Neural-network predictions for real and hypothetical materials:

Crystal; Space group; Functional; Saturation magnetization [T]
Co5AuTe8; F-43m; ML-r2SCAN meta-GGA; 0.040
Ca11Mn2Al33Ir6; I-43m; ML-r2SCAN meta-GGA; 0.046
Tl4MnTi3O14; R-3m; ML-r2SCAN meta-GGA; 0.009
V2GeO5; I41/amd; ML-r2SCANh; 0.000
Zn2Mn3O8; P4332; ML-r2SCAN+U; 0.753
Sc21VNi4S9; C2; ML-r2SCAN meta-GGA; 0.035
Y2MnRuN4; Pnnn; ML-r2SCAN meta-GGA; 0.002
MnGa2; I4/mmm; ML-r2SCAN meta-GGA; 0.011